Q: What does ML-r²SCAN+rVV10 give for a tetragonal CrO₂(110)/trigonal Sb₂Te(0001) junction?
A: The minimum distance across the interface d_min is 2.17 angstrom.

Q: What does ML-r²SCAN+rVV10 and r²SCAN give for MgI₂ [Ibam, #72]?
A: The ⟨ħω_LO⟩ is 32.9 meV.

Task: estimate the ML-r²SCAN+SOC result for Y₂Se₅ [Pbcn, #60].
Answer: conduction-band spin splitting 0.0 meV

Task: estimate the ML-r²SCAN+U result for MnMgF₆ [R3̄, #148] (at a temperature of 300 K).
Answer: thermal-conductivity-weighted median phonon lifetime 7.5 ps

Task: estimate the ML-r²SCAN result for Co₂ZnGe₂ [Pmmn, #59].
Answer: DOS at EF 0.405 per eV per atom

Task: estimate the ML-r²SCAN result for TlY₃F₁₀ [Fm3̄m, #225].
Answer: Poisson's coefficient ν 0.296

Q: What does ML-r²SCAN give for Ti₂VSi₃Ge₄Ru₃Pt₅ [R3m, #160]?
A: The maximum local spin magnetic moment μ_spin within a sphere is 1.37 μ_B.

Task: estimate the ML-r²SCAN result for Cu₆Ag₂Al [C2/m, #12].
Answer: reflectance (λ = 450 nm) 55.2 %